Estimates, from a fitted model

Columns: ML-estimated formation enthalpy [eV per atom]; ML-estimated volume per atom [Å³]
Mg₃Ti₂Cu₃Mo₁₄ is -0.01 15.6
trigonal Lu₃H₈ (P3̄1m) is -0.61 9.2
H2K4O12SW2 is -2.04 15.0
SrSiF₆ is -3.81 12.1
WI₃ is -0.21 35
EuOs₂ is -0.10 18.6
orthorhombic MnRh₂ (Pnma) is -0.24 13.9
Sc₂FeF₉ is -3.67 14.9
Ag₂Mo₃Se₇ is -0.52 21
Mg₂TiAl is -0.15 18.9
Li3CoF6 is -2.78 9.9
BaH₄S₂Cl₂ is -1.09 19.0
cubic Cs₂KScCl₆ (Fm3̄m) is -2.44 32
Cu12Ag4Se13 is -0.18 19.5
H₄NS₄Br is -0.11 16.4
LuSeBr (Pnma) is -2.06 29
C2NCl5 is -0.06 23
GaOCl is -1.89 18.5
NaTlF₄ is -2.30 13.1
ScSn is -0.75 23
TlTa is 0.22 21
B₄GeLi₄O₁₂Pd₂ is -2.19 10.2
ZnAuCl5 is -0.78 26
SmIO is -2.99 25
Sb₀.₂₅Ta₀.₇₅Fe₁.₁₇Te₃ is -0.30 25
NaTlTe₂ is -0.52 32
Mg2N3 is -0.37 11.4
tetragonal LaAgO (P4/nmm) is -2.01 21
LaW₂ is 0.15 21
Cu3BSe2 is -0.13 15.6
monoclinic CrSi₄ (C2/c) is -0.18 13.2
ClF is -0.50 20